1. melt-quenched amorphous Ge28Te37Se35: ML-r2SCAN+rVV10 (remark: a learned potential made the glass) mass density (ρ) 4.82 g/cm^3
2. amorphous Te35Ge44S21: ML-r2SCAN+rVV10 (remark: a learned potential made the glass) mass density (ρ) 4.82 g/cm^3
3. melt-quenched amorphous (HfO2)0.928(Y2O3)0.031(TiO2)0.041: ML-r2SCAN+rVV10 (remark: a learned potential made the glass) mass density (ρ) 9.09 g/cm^3
4. amorphous Co74Si22La4 oxide: ML-r2SCAN+rVV10 (remark: a learned potential made the glass) mass density (ρ) 4.67 g/cm^3
5. amorphous In55Se29Sn16 oxide: ML-r2SCAN+rVV10 (remark: a learned potential made the glass) mass density (ρ) 6.06 g/cm^3
6. melt-quenched amorphous (B2O3)0.407(Al2O3)0.22(MgO)0.26(SiO2)0.114: ML-r2SCAN+rVV10 (remark: a learned potential made the glass) mass density (ρ) 2.41 g/cm^3
7. melt-quenched amorphous (SnO2)0.628(ZnO)0.181(ZrO2)0.128(In2O3)0.064: ML-r2SCAN+rVV10 (remark: a learned potential made the glass) mass density (ρ) 6.37 g/cm^3
8. melt-quenched amorphous La35Nb12W11B42: ML-r²SCAN (remark: a learned potential made the glass) mass density (ρ) 7.15 g/cm^3
9. melt-quenched amorphous B0.62Si0.38O0.725N0.643: ML-r2SCAN+rVV10 (remark: a learned potential made the glass) mass density (ρ) 2.20 g/cm^3
10. melt-quenched amorphous Si0.83Zr0.1B0.07O0.373N1.061: ML-r2SCAN+rVV10 (remark: a learned potential made the glass) mass density (ρ) 3.16 g/cm^3
11. amorphous Si37Ba32B23Te8 oxide: ML-r2SCAN+rVV10 (remark: a learned potential made the glass) mass density (ρ) 3.88 g/cm^3
12. melt-quenched amorphous (ZrO2)0.758(Al2O3)0.137(Ta2O5)0.106: ML-r2SCAN+rVV10 (remark: a learned potential made the glass) mass density (ρ) 5.66 g/cm^3